Approximate values: calculated results with some random noise added.

The approximate r2SCAN prediction for the binding energy (positive if they attract) (B_Si(-1) + v_Si(-3) → B_Si–v_Si(-4)) of the vacancy-B pair (V_{Si}–B_{Si}) in 4H-silicon carbide (remark: B_Si–v_Si(-4) may not be converged; B_Si–v_Si can rearrange into a lower defect; v_Si can rearrange into a lower defect) is -1.2 eV.
Method: approximate HSE06; property: binding energy (positive if they attract) (Ge_Zr(0) + N_O(+4) → Ge_Zr–N_O(+4)); structure: the N-Ge pair (N_{O}–Ge_{Zr}) in monoclinic zirconia; value: 1.9 eV.
The approximate HSE06 functional places the binding energy (positive if they attract) (Fermi level at the valence band's top) for the H-Ta pair (Hᵢ–Ta_{Sn}) in tetragonal rutile tin dioxide at -0.39 eV.
This section concerns Be on Ga's site next to a vacancy of As in zinc-blende GaAs (F-43m) (remark: v_As can rearrange into a lower defect), whose binding energy (positive if they attract) (Be_Ga(-1) + v_As(+1) → Be_Ga–v_As(0)) in approximate HSE06 is about 0.73 eV.
The binding energy (positive if they attract) (F_O(+1) + v_Ga(-2) → F_O–v_Ga(-1)) for F on O's site next to a vacancy of Ga in beta-Ga2O3 (C2/m) (remark: the host may rearrange around v_Ga(-2); v_Ga can rearrange into a lower defect), according to approximate r2SCAN, is 2.19 eV.
The approximate HSE06 result for the binding energy (positive if they attract) (Fermi level at the valence band's top) of the Cu-Ga pair (Cuᵢ–Ga_{Si}) in quartz (silica) (P3₂21) is about 1.3 eV.
The entry for Si on Ga's site next to a vacancy of Ga in wurtzite GaN (P63mc) records the approximate r2SCAN binding energy (positive if they attract) (Si_Ga(+1) + v_Ga(0) → Si_Ga–v_Ga(+1)) as about 0.08 eV.
For a system consisting of the F-Be pair (Fᵢ–Be_{Si}) in 4H-silicon carbide (P6₃mc) (remark: Be_Si–F_i can rearrange into a lower defect), the approximate HSE06 binding energy (positive if they attract) (Be_Si(-2) + F_i(-1) → Be_Si–F_i(-3)) is -0.75 eV.
As for the Si-La pair (Si_{Hf}–La_{Hf}) in zircon-type hafnium silicate, the binding energy (positive if they attract) (La_Hf(-1) + Si_Hf(-1) → La_Hf–Si_Hf(-2)) with approximate HSE06 comes out at about -0.13 eV.
Based on approximate HSE06, the binding energy (positive if they attract) (Fermi level at mid-gap) for the Re-N pair (Re_{W}–N_{S}) in 2H-tungsten disulfide (P6₃/mmc) (remark: the donor level of Re_W is probably too deep) is estimated at about 0.54 eV.
The binding energy (positive if they attract) (Fermi level at the conduction band's bottom) obtained with approximate HSE06 for the N-N pair (N_{As}–N_{As}) in ZB gallium arsenide is -0.4 eV.
In the case of the F-Ga pair (Fᵢ–Ga_{Si}) in 4H-silicon carbide (P6₃mc), the binding energy (positive if they attract) (Fermi level at the conduction band's bottom) from approximate HSE06 is about -0.62 eV.
If you need the binding energy (positive if they attract) (Fermi level at the conduction band's bottom) for the Zn-Be pair (Zn_{Ga}–Be_{Ga}) in CuAu-I ordered In₀.₅Ga₀.₅As (ordered mixed crystal), approximate HSE06 gives about 0.0 eV.
